Estimated by a model fitted to DFT

1. P-62m TaN(11-20) on P63/mmc WS2(0001): ML-predicted r²SCAN+rVV10 (remark: this method failed a lab check: work of separation) ideal work of separation 0.29 J/m^2